compound & space group & system & theory & remark & result \\
\hline
ScIr3Sn2 & P6/mmm & - & ML-r2SCAN & - & plasmonic FOM (−Re ε/Im ε) at 633 nm 0.22 \\
sodium potassium fluoride (Na$_6$KF$_8$) & Fm-3m & - & ML-HSE06 & - & estimated E$_g$ (direct) 1.75 eV \\
Mg$_3$Sn$_8$Sb$_4$Pt$_3$ & P4mm & - & ML-r2SCAN & - & K 68 GPa \\
Ba3CaN2 & Pm & - & ML-r2SCAN & - & lowest plasma frequency ω$_p$ 0.71 eV \\
Li6Ca3EuGd3As4O22 & Pm & - & ML-r²SCAN shifted to the HSE06 gap & - & birefringence in the long-wavelength limit 0.030 \\
non-crystalline InGaAlO$_x$ (In:Ga:Al = 57:27:16) & - & - & ML-r²SCAN with HSE06's shift & a learned potential made the glass; this method failed a lab check & refractive index at 633 nm 1.991 \\
hafnium titanium palladium nitride (Hf$_8$Ti$_{11}$Pd$_6$N$_{11}$) & P-1 & - & ML-r2SCAN & - & volumetric mass density 9.7 g/cm3 \\
Zr5Ag9Au6O20 & R3c & - & ML-r2SCAN & - & absorptive part of the interband relative permittivity at 3 eV 2.91 \\
InGeS$_3$ & P-31m & neutral indium vacancy defect, In-rich regime & ML-r²SCAN+rVV10 & - & ΔM$_{tot}$ 0.97 μB \\
Fr2NaScF6 & Fm-3m & - & ML-r²SCAN shifted to the HSE06 gap & - & estimated absorption threshold measured from the band-gap energy 0.060 eV \\
NbSeCo$_4$ & F-43m & - & ML-r2SCAN & - & reflectance (λ = 633 nm) 57.8 % \\
gadolinium rhodium lithium oxide (GdRhLiO$_6$) & P312 & - & ML-r2SCAN & - & vibrational Helmholtz energy A$_{vib}$ at 600 K -50 meV atom⁻¹ \\
Ga-Co-Zn compound Ga$_{12}$CoZn$_3$ & P4/mmm & - & ML-r2SCAN & - & P(E$_F$) -8 % \\
Hf$_2$NbO$_2$N$_3$ & Cmcm & aluminum replacing hafnium & ML-r²SCAN, against HSE06's band edges & - & min(E$_T$ − E$_V$, E$_C$ − E$_T$) for the deepest defect level 0.71 eV \\
Sc6Pt5 & Immm & - & ML-r2SCAN & - & absorptive part of the interband relative permittivity at 1.25 eV 24.5 \\
PtIn$_7$V$_7$O$_{28}$(SeO$_4$) & P1 & - & ML-r²SCANh & - & net magnetization 0.000 μB per atom \\